Properties predicted by machine learning for possibly hypothetical materials (not simulated directly):

With ML-HSE06, we obtain for tetragonal LiIn2TeAsSe (I-42m) an electronic permittivity of 7.2.

Calculations on LiMgSiO2(BO3) (Pbam) with ML-r²SCAN yield an electronic permittivity by r2SCAN of 2.7.

Calculations on rhombohedral GaSCl (R3m) with ML-HSE06+D3 yield a formation energy of -1.0 eV/atom.

With ML-r²SCAN, we obtain for monoclinic MnIn4SnO8 (Cm) (remark: without LO-TO splitting) a highest zone-center phonon of 618 cm-1.